Estimates, from a fitted model

Columns: ML-estimated direct gap [eV]; ML-estimated room-temperature thermal conductivity [W/(m K)]
Cu5OsO6: 0.79, 3.31
PbErTlSe3: 1.67, 0.64
NaAg5Te3: 0.63, 0.223
Cs2AgBi(ICl2)2: 2.83, 0.326
Sr2As2NbInO9: 3.94, 0.99
SiAl6Se10: 3.12, 1.30
LaMoN3 [R3c]: 1.90, 8.0
Si2Rh4C5: 1.24, 22.0
Ni2Cd3Se5: 1.02, 1.20
Mo0.97La0.03S2: 1.72, 48.9
ErZnCuSe3: 2.04, 1.20
La1.27Bi0.73S3: 1.77, 0.87
Tl2AgBiBr3.26I2.74: 2.21, 0.192
Na3Er3As4: 1.42, 2.33
Sn0.84In0.16S: 1.39, 0.72
K6InP3: 1.47, 1.15